Estimates, from a fitted model

For each compound: ML-estimated rigidity modulus [GPa]; ML-estimated Debye temperature [K]; ML-estimated atomic volume [Å³]; ML-estimated bulk modulus [gigapascals]; ML-estimated melting point [K]
MnB2S4 35, 403, 16.8, 70, 1243
ScPr2AsP2 52, 344, 24, 80, 2158
V2TlYLi 39, 279, 19.3, 75, 1281
Ni2SrLu2O7 72, 397, 11.4, 160, 1747
H3NaNi 38, 492, 8.1, 61, 812
Sn2TaZr3C2 80, 362, 17.0, 160, 2300
Zr0.94Tm0.06O1.971 90, 551, 11.5, 180, 2560
AlPMo 110, 514, 14.4, 170, 1981